hexagonal BN(0001) on top of CsCuO(100); ML-r²SCAN+rVV10; shortest interfacial contact distance: 3.11 angstrom
Sm2O2Se(01-11) on top of monoclinic BiVO4(010); ML-r²SCAN+rVV10; shortest interfacial contact distance: 2.24 angstrom
CuAu(101) on top of MgB2(10-11), fit 2; ML-r²SCAN+rVV10; shortest interfacial contact distance: 2.11 angstrom
Pd3Te2(010) on top of Ga7Te10(01-12); ML-r²SCAN+rVV10; shortest interfacial contact distance: 2.48 angstrom
Pnma CoB(001) on Pnma IrGe(011); ML-r²SCAN+rVV10; shortest interfacial contact distance: 2.01 angstrom
Pnma SrGd2O4(001) on Pm-3m Mg3NF3(100), fit 2; ML-r²SCAN+rVV10; shortest interfacial contact distance: 1.99 angstrom
cubic ZnS(110) on top of Ir2Si(001); ML-r²SCAN+rVV10; shortest interfacial contact distance: 2.25 angstrom
ilmenite-type CaSnO3(10-14) on top of ZrCl2(0001); ML-r²SCAN+rVV10; shortest interfacial contact distance: 2.87 angstrom
TiAlN2(001) [rock salt (100)] on top of LaGa2(0001); ML-r²SCAN+rVV10; shortest interfacial contact distance: 2.64 angstrom
SrWO4(001) on top of PtIn2(111); ML-r²SCAN+rVV10; shortest interfacial contact distance: 2.42 angstrom
Al(100) on top of Te2SO7(010); ML-r²SCAN+rVV10; shortest interfacial contact distance: 1.90 angstrom
GaS(0001) on top of Ba2ZnO3(001), fit 2; ML-r²SCAN+rVV10; shortest interfacial contact distance: 2.94 angstrom
CuAl2(110) on top of SrN2O6(100); ML-r²SCAN+rVV10; shortest interfacial contact distance: 1.71 angstrom
Pna21 MgSiN2(010) on Pm-3m BaSnO3(100); ML-r²SCAN+rVV10; shortest interfacial contact distance: 1.76 angstrom
ZnPdF6(01-12) on top of PbTe(110); ML-r²SCAN+rVV10; shortest interfacial contact distance: 2.23 angstrom
MgBr2(0001) on top of TmTl(111); ML-r²SCAN+rVV10; shortest interfacial contact distance: 3.13 angstrom
OsP2(101) on top of Ga2AsP(100) [zincblende (110)], fit 2; ML-r²SCAN+rVV10; shortest interfacial contact distance: 2.29 angstrom
Fe4N(110) on top of TiO2(101) (I4_1/amd); ML-r²SCAN+rVV10; shortest interfacial contact distance: 1.87 angstrom
Cu3TaSe4(110) on top of SiC2N4(111); ML-r²SCAN+rVV10; shortest interfacial contact distance: 1.92 angstrom
ScSb(100) on top of Nb3Te4(10-10); ML-r²SCAN+rVV10; shortest interfacial contact distance: 2.80 angstrom
CaIn2P2(0001) on top of TiO2(110) (P4_2/mnm), fit 2; ML-r²SCAN+rVV10; shortest interfacial contact distance: 2.11 angstrom
InTe(111) on top of WSi2(001); ML-r²SCAN+rVV10; shortest interfacial contact distance: 2.66 angstrom
P-6m2 WC(10-10) on F-43m CdS(110); ML-r²SCAN+rVV10; shortest interfacial contact distance: 1.82 angstrom
BP(111)B on top of Sb(0001); ML-r²SCAN+rVV10; shortest interfacial contact distance: 2.31 angstrom
TlInTe2(110) on top of AgInTe2(001); ML-r²SCAN+rVV10; shortest interfacial contact distance: 3.15 angstrom
I4/mcm CoSn2(100) on P63/mmc MnBi(10-10); ML-r²SCAN+rVV10; shortest interfacial contact distance: 2.68 angstrom
ZrSi2(001) on top of TaON(100); ML-r²SCAN+rVV10; shortest interfacial contact distance: 1.76 angstrom
LaBi(100) on top of rhombohedral MoS2(0001); ML-r²SCAN+rVV10; shortest interfacial contact distance: 3.21 angstrom
P3121 GeO2(10-11) on Pnna BiNbO4(010); ML-r²SCAN+rVV10; shortest interfacial contact distance: 1.80 angstrom
rhombohedral MoS2(0001) on top of InP(110), fit 3; ML-r²SCAN+rVV10; shortest interfacial contact distance: 3.25 angstrom
Ru(10-11) on top of Al(111), fit 2; ML-r²SCAN+rVV10; shortest interfacial contact distance: 2.46 angstrom
BaSe3(100) on top of Cs2HgO2(110); ML-r²SCAN+rVV10; shortest interfacial contact distance: 2.76 angstrom